# Surrogate-model predictions for possibly hypothetical materials

Cs2Sr3CuP3 (space group R3m, No. 160), at 300 K | ML-r2SCAN+rVV10 | volumetric heat capacity at constant volume: 1.24 MJ/(m³ K)